Estimates, from a fitted model

Columns: ML-estimated band gap [eV]; ML-estimated total thermal conductivity [W/(m K)]; ML-estimated heat of formation [eV/atom]; ML-estimated Debye characteristic temperature [K]; ML-estimated bulk modulus [GPa]
Sr2Ni(TmO3)2, 3.20 1.95 -3.17 379 130
Fm-3m Sr2NbErO6, 3.91 2.53 -3.42 446 150
Cmcm KDy2CuSe4, 1.67 1.37 -1.70 225 50
In1.65Cu0.2Se2.8, 1.22 1.84 -0.60 188 35
P-62m K2Mn0.2Re0.8H9, 4.95 1.99 -0.21 270 17
P2/c ZnMo0.14W0.86O4, 3.47 2.90 -2.10 376 160
CsCe2TlSe4, 1.85 0.80 -1.79 163 32
Cu3NbS1.5Te2.5, 1.55 2.30 -0.48 238 39
Hg3C2N4Br2, 3.15 1.10 0.18 137 26
K0.24Rb0.56Fe1.6Se2, 0.69 1.58 -0.73 176 22
NaNb2Ti0.2P0.8S10, 1.56 1.47 -0.81 241 24
P-3m1 Ti0.92Hf0.08S2, 0.78 4.77 -1.47 318 45
Rb2TeBr1.9F4.1, 2.92 0.62 -2.08 147 16
Ge0.95Zr0.05O2, 4.83 13.9 -2.02 492 100
Ga1.87Rh0.13O3, 4.02 6.6 -2.17 556 200
SnBiBO4, 2.87 2.35 -1.90 312 64